Surrogate-model predictions

When a nearest-neighbor pair of a Si atom occupying a Te site and P replacing a Te atom in zinc-blende CdTe is calculated with estimated HSE06, the binding energy for all-neutral constituents is 0.34 eV.